ML estimates for possibly hypothetical materials.

Q: What does ML-r2SCAN with HSE06's shift give for amorphous Sn77Co17Al6 oxynitride with 72% N (remark: a learned potential made the glass; this method failed a lab check)?
A: The estimated Tauc bandgap Eg is 1.75 eV.

Task: estimate the ML-r2SCAN with HSE06's shift result for amorphous Fe84Ga8Zr8 oxide (remark: a learned potential made the glass; this method failed a lab check).
Answer: estimated Tauc bandgap Eg 3.87 eV